Calculated results with some random noise added

## wurtzite GaN in P63mc, F on N's site next to interstitial H
approximate hybrid DFT (HSE06) results
binding energy of the complex (positive means attraction) for neutral defects: 2.36 eV

## indium phosphide, O_P-P_In complex
approximate hybrid DFT (HSE06) results
binding energy of the complex (positive means attraction) for O_P⁺¹ + P_In⁰ ⇌ (O_P-P_In)⁺¹: 1.84 eV

## monoclinic ZrO2 in P21/c, F on O's site next to Hf on Zr's site
approximate hybrid DFT (HSE06) results
binding energy of the complex (positive means attraction) for Fermi energy at mid-gap: 0.21 eV

## BN in F-43m, Mg on B's site next to interstitial H
approximate hybrid DFT (HSE06) results
binding energy of the complex (positive means attraction) for Fermi energy at mid-gap: 1.74 eV

## polar orthorhombic hafnia in Pca21, #29, Ti_Hf-O_i complex
approximate hybrid DFT (HSE06) results
binding energy of the complex (positive means attraction) for Ti_Hf⁰ + O_i⁻² ⇌ (Ti_Hf-O_i)⁻²: 0 eV

## alpha-quartz silica in P3221, #154, C_Si-Cu_i complex
approximate hybrid DFT (HSE06) results
remark: C_Si–Cu_i(-3) can rearrange into a lower defect; the host may rearrange around C_Si–Cu_i(-3); some electrons of C_Si–Cu_i(-3) may be the host's own; C_Si–Cu_i(-3) may not be converged; C_Si–Cu_i can rearrange into a lower defect; some electrons of C_Si(-2) may be the host's own; the host may rearrange around C_Si(-2); the host may rearrange around Cu_i(-1)
binding energy of the complex (positive means attraction) for C_Si⁻² + Cu_i⁻¹ ⇌ (C_Si-Cu_i)⁻³: 1.66 eV

## 4H-silicon carbide, substitutional B impurity at the C site next to a substitutional vanadium impurity at the Si site
approximate hybrid DFT (HSE06) results
binding energy of the complex (positive means attraction) for neutral defects: 1.7 eV

## zinc oxide, Ag_Zn-Mg_Zn complex
approximate hybrid DFT (HSE06) results
binding energy of the complex (positive means attraction) for neutral defects: -0.04 eV

## α-tin monoxide in P4/nmm, #129, F_O-V_Sn complex
approximate hybrid DFT (HSE06) results
binding energy of the complex (positive means attraction) for neutral defects: 1.41 eV

## CaF2 in Fm-3m, vacancy of Ca next to a vacancy of Ca
approximate hybrid DFT (HSE06) results
remark: the host may rearrange around v_Ca–v_Ca(-1); the host may rearrange around v_Ca(0)
binding energy of the complex (positive means attraction) for V_Ca⁻¹ + V_Ca⁰ ⇌ (V_Ca-V_Ca)⁻¹: 1.49 eV

## silicon, Se_Si-V_Si complex
approximate hybrid DFT (HSE06) results
binding energy of the complex (positive means attraction) for neutral defects: 2.01 eV

## aluminum nitride, Li_Al-V_N complex
approximate hybrid DFT (HSE06) results
binding energy of the complex (positive means attraction) for Li_Al⁻² + V_N⁺¹ ⇌ (Li_Al-V_N)⁻¹: 2.05 eV

## zinc-blende SiGe, V_Si-H_i complex, an ordered alloy
approximate hybrid DFT (HSE06) results
binding energy of the complex (positive means attraction) for V_Si⁰ + H_i⁻¹ ⇌ (V_Si-H_i)⁻¹: 1.85 eV

## diamond-cubic Ge in Fd-3m, As on Ge's site next to C on Ge's site
approximate hybrid DFT (HSE06) results
binding energy of the complex (positive means attraction) for As_Ge⁺¹ + C_Ge⁰ + 2 e⁻ ⇌ (As_Ge-C_Ge)⁻¹: 0.36 eV

## gallium arsenide, Sn_Ga-V_As complex
approximate hybrid DFT (HSE06) results
remark: Sn_Ga–v_As(-1) can rearrange into a lower defect; Sn_Ga–v_As can rearrange into a lower defect; v_As can rearrange into a lower defect
binding energy of the complex (positive means attraction) for Sn_Ga⁺¹ + V_As⁻¹ + e⁻ ⇌ (Sn_Ga-V_As)⁻¹: 1.24 eV

## 2H-MoS2 in P63/mmc, Se on S's site next to a vacancy of S
approximate hybrid DFT (HSE06) results
remark: Se_S–v_S(-1) has its parts in two layers
binding energy of the complex (positive means attraction) for Se_S⁰ + V_S⁻¹ ⇌ (Se_S-V_S)⁻¹: -0.03 eV

## cubic diamond (carbon), O_C-O_C complex
approximate hybrid DFT (HSE06) results
binding energy of the complex (positive means attraction) for O_C⁰ + O_C⁺¹ ⇌ (O_C-O_C)⁺¹: 5.08 eV

## zinc selenide, Cl_Se-V_Se complex
approximate hybrid DFT (HSE06) results
remark: the host may rearrange around Cl_Se–v_Se(0)
binding energy of the complex (positive means attraction) for neutral defects: 1.06 eV

## corundum (aluminum oxide), Ca_Al-V_O complex
approximate hybrid DFT (HSE06) results
binding energy of the complex (positive means attraction) for neutral defects: 4.37 eV

## rutile tin dioxide, F_O-V_Sn complex
approximate hybrid DFT (HSE06) results
remark: the host may rearrange around F_O–v_Sn(+1); F_O–v_Sn can rearrange into a lower defect; v_Sn(0) can rearrange into a lower defect; the host may rearrange around v_Sn(0); v_Sn can rearrange into a lower defect
binding energy of the complex (positive means attraction) for Fermi energy at mid-gap: 1.33 eV

## beta-Ga2O3 in C2/m, F on O's site next to Sn on Ga's site
approximate hybrid DFT (HSE06) results
binding energy of the complex (positive means attraction) for neutral defects: 0.01 eV

## hexagonal lanthana in P-3m1, #164, Si_La-H_i complex
approximate hybrid DFT (HSE06) results
binding energy of the complex (positive means attraction) for Si_La⁺¹ + H_i⁺¹ ⇌ (Si_La-H_i)⁺²: 0.88 eV

## 2H-tungsten disulfide, Ta_W-V_S complex
approximate hybrid DFT (HSE06) results
binding energy of the complex (positive means attraction) for neutral defects: -0.16 eV

## c-indium(III) oxide, C_O-N_O complex
approximate hybrid DFT (HSE06) results
remark: C_O–N_O(+5) may not be converged; C_O(+6) may not be converged; N_O(+5) may not be converged
binding energy of the complex (positive means attraction) for Fermi level at the host's own trapped hole's level: -3.04 eV

## rutile TiO2 in P42/mnm, Ga on Ti's site next to Nb on Ti's site
approximate hybrid DFT (HSE06) results
remark: sensitive to the host's soft mode
binding energy of the complex (positive means attraction) for neutral defects: 2.92 eV

## HZO in Pc, #7, Al_Zr-H_i complex, an ordered alloy
approximate hybrid DFT (HSE06) results
binding energy of the complex (positive means attraction) for Al_Zr⁻¹ + H_i⁺¹ ⇌ (Al_Zr-H_i)⁰: 0.69 eV